Machine-learning estimates, not calculations

According to ML-predicted hybrid DFT (HSE06), Ga_W-Si_W in 2H-WS2 (space group P6_3/mmc, no. 194) has a pair binding energy (positive means attraction) for Ga_W′ + Si_W^{×} ⇌ (Ga_W–Si_W)′ of 0.25 eV.
According to ML-hybrid DFT (HSE06), La_Al-Cu_i in corundum (Al2O3) has a pair binding energy (positive means attraction) for La_Al^{×} + Cu_i^{••} ⇌ (La_Al–Cu_i)^{••} of 0.35 eV.
At the ML-estimated hybrid DFT (HSE06) level, Cl_Te-Nb_Cd in CdTe shows a pair binding energy (positive means attraction) for Cl_Te^{•} + Nb_Cd^{×} ⇌ (Cl_Te–Nb_Cd)^{•} of 0.28 eV.
At the ML-hybrid DFT (HSE06) level, Mn_Al-H_i in AlN (remark: shallow levels aren't counted) shows a donor level (+/0) above Ev of 1.53 eV.
At the ML-predicted hybrid DFT (HSE06) level, interstitial Be diffusion in WSe2 (space group P6_3/mmc, no. 194) (bulk 2H, q = +2) shows a migration barrier of 0.75 eV.
At the ML-predicted DFT (r2SCAN) level, vacancy-mediated P diffusion on the O sublattice in In2O3 (space group Ia-3, no. 206) (bixbyite, q = +1) shows a migration barrier of 2.31 eV.
At the ML-predicted hybrid DFT (HSE06) level, La on Zr's site next to S on O's site in monoclinic ZrO2 (space group P21/c) (remark: shallow levels aren't counted) shows a transition level (+/-) above Ev of 2.19 eV.
At the ML-predicted hybrid DFT (HSE06) level, Li_Sn-Si_Sn in tetragonal rutile SnO2 (remark: shallow levels aren't counted) shows a double donor level (2+/+) above Ev of 0.33 eV.
At the estimated hybrid DFT (HSE06) level, Cl_Si-P_Si in 4H-SiC shows a pair binding energy (positive means attraction) for Cl_Si′ + P_Si^{•} ⇌ (Cl_Si–P_Si)^{×} of 0.94 eV.
According to ML-estimated hybrid DFT (HSE06), Al_Mg-Nb_Mg in MgO has a pair binding energy (positive means attraction) for Al_Mg^{•} + Nb_Mg^{•••} ⇌ (Al_Mg–Nb_Mg)^{••••} of -1.02 eV.
At the ML-predicted hybrid DFT (HSE06) level, Si_O-V_O in anatase TiO2 shows a pair binding energy (positive means attraction) for EF at the CBM of 0.77 eV.
At the surrogate hybrid DFT (HSE06) level, F_P-Mn_In in InP shows a pair binding energy (positive means attraction) for F_P^{••} + Mn_In′ ⇌ (F_P–Mn_In)^{•} of 1.15 eV.
At the ML-estimated hybrid DFT (HSE06) level, P_O-Ni_i in baddeleyite-type HfO2 (remark: shallow levels aren't counted) shows a transition level (7+/5+) above Ev of 1.37 eV.
At the ML-estimated DFT (r2SCAN) level, vacancy-mediated Cr diffusion on the Ru sublattice in Ru shows a migration barrier of 2.17 eV.
According to surrogate hybrid DFT (HSE06), Be_Ga-Ni_i in GaAs (remark: shallow levels aren't counted) has an acceptor level (0/-) above Ev of 0.55 eV.
At the estimated hybrid DFT (HSE06) level, Al_Si-Na_i in β-Si3N4 (space group P6_3/m, no. 176) shows a pair binding energy (positive means attraction) for Al_Si′ + Na_i′ ⇌ (Al_Si–Na_i)′′ of -0.21 eV.
At the ML-predicted hybrid DFT (HSE06) level, Ti_Ga-Li_i in monoclinic Ga2O3 shows a pair binding energy (positive means attraction) for Ti_Ga^{•} + Li_i^{•} ⇌ (Ti_Ga–Li_i)^{••} of -0.38 eV.
According to estimated DFT (r2SCAN), N migration by the vacancy mechanism in LiTaO3 (space group R3c) (rhombohedral, on O's site, paired with a vacancy of O, charge -1) has a migration barrier of 3.76 eV.
According to ML-hybrid DFT (HSE06), P_Ge-Cr_i in hexagonal GeO2 has a pair binding energy (positive means attraction) for P_Ge^{•} + Cr_i^{×} ⇌ (P_Ge–Cr_i)^{•} of 0.77 eV.
At the surrogate DFT (r2SCAN) level, Au migration by the interstitial mechanism in BeO (space group P63mc) (wurtzite, charge -1) shows a migration barrier of 0.95 eV.
According to ML-predicted hybrid DFT (HSE06), Be_Zr-Na_i in zircon (ZrSiO4) (remark: shallow levels aren't counted) has a donor level (+/0) above Ev of 0.79 eV.
At the ML-estimated hybrid DFT (HSE06) level, Mg_Ga-Sc_Ga in GaP shows a pair binding energy (positive means attraction) for neutral pair from neutral constituents of 0.01 eV.
At the estimated hybrid DFT (HSE06) level, B_Mo-Ti_Mo in molybdenite (MoS2) (space group P6_3/mmc, no. 194) shows a pair binding energy (positive means attraction) for neutral pair from neutral constituents of 0.56 eV.
According to ML-predicted DFT (r2SCAN), interstitial F diffusion in Rh has a migration barrier of 0.85 eV.